Estimates, from a fitted model

Table. ML-estimated band gap [eV].
CuGa0.85In0.15S2, 2.26
TlYGeSe4, 1.76
SbCu3ClO4, 1.83
Tl2GeSe3, 1.40
CdGaBr4 (P-42c), 3.77
CsAgS3, 2.14
In0.3Al1.7Se3, 2.90
CsAsSe4, 1.81